Surrogate-model predictions

According to ML-predicted r²SCAN+rVV10, MoO₂(100) (P2₁/c) on a PtF₄(100) (Fdd2) substrate (remark: this method failed a lab check: work of separation) has a work per unit area to separate the interface into two free surfaces of 2.94 J/m2.
According to ML-predicted r²SCAN+rVV10, Ge(111) (Fd3̄m) on a BaO₂H₂(001) (P2₁/c) substrate has a work per unit area to separate the interface into two free surfaces of 0.84 J/m2.
According to ML-predicted r²SCAN+rVV10, Ni₂Si(100) (Pnma) on a Nb(110) (Im3̄m) substrate has a work per unit area to separate the interface into two free surfaces of 4.18 J/m2.
At the ML-predicted r²SCAN+rVV10 level, Gd₂BiO₂(001) (I4/mmm) on a NaMgF₃(010) (Pnma) substrate (remark: this method failed a lab check: work of separation) shows a work per unit area to separate the interface into two free surfaces of 1.3 J/m2.